These calculated values have been blurred a little, so none is exact.

Q: What is the approximate r²SCAN E_mig for 3D diffusion for Zn migration by the interstitial mechanism in GaAs (F-43m, zinc-blende, charge 0)? A: 1.3 eV.
Entry for Niᵢ diffusion in ordered In₀.₅Ga₀.₅As (P4̄m2, ordered zinc-blende, neutral): approximate HSE06 E_mig for 3D diffusion = about 0.03 eV.
Applied to Mnᵢ diffusion in Ga₂O₃ (gallium sesquioxide) (C2/m, β-phase, +2 charge state, unpaired electrons: 5), approximate r²SCAN gives the migration barrier height along [0 1 0] as about 0.62 eV.
The approximate HSE06 result for the energy barrier for migration within the (0 0 1) plane of vacancy-mediated C diffusion on the N sublattice in AlN (aluminium nitride) (neutral) is 4.4 eV.
Using approximate HSE06, we find that the E_mig for 3D diffusion for vacancy-mediated Ge diffusion on the Y sublattice in Y₂O₃ (yttrium sesquioxide) (Ia3̄, bixbyite, -2 charge state) is about 2.58 eV.
Within the approximate r²SCAN approximation, the E_mig for 3D diffusion for P migration by the vacancy mechanism in ZnTe (F-43m, zinc-blende, on Te's site, paired with a vacancy of Te, charge +1) takes the value 2.55 eV.
System: vacancy-mediated F diffusion on the O sublattice in Al₂O₃ (aluminum(III) oxide) (C2/m, θ-phase, +3 charge state) (remark: The guest and the vacancy have formal charges of one sign, so they may repel, and be kept together only by the definition); functional: approximate HSE06; migration barrier height along [0 1 0]: about 2.03 eV.
For the energy barrier for migration within the (0 0 1) plane for Brᵢ diffusion in MoS₂ (moly disulfide) (P6₃/mmc, bulk 2H, -1 charge state) (remark: r2SCAN's barrier changed by -0.31 eV from the smaller supercell to the larger, so it may not be converged in the cell's size), the approximate HSE06 value is about 1.50 eV.
Question: For S migration by the interstitial mechanism in ZnO (P63mc, wurtzite, charge 0), what is the E_mig for 3D diffusion in approximate HSE06? Answer: 1.36 eV.
What does approximate r²SCAN give for the E_mig for 3D diffusion of vacancy-mediated S diffusion on the O sublattice in MgO (magnesium monoxide) (neutral)? about 5.22 eV.
If approximate HSE06 is used for Nᵢ diffusion in GaP (gallium monophosphide) (neutral, unpaired electrons: 1), the resulting E_mig for 3D diffusion is 1.4 eV.
For reference, the approximate r²SCAN migration barrier height along [0 1 0] for Sbᵢ diffusion in GeO₂ (germanium(IV) oxide) (P4₂/mnm, rutile, +5 charge state) is 2.27 eV.
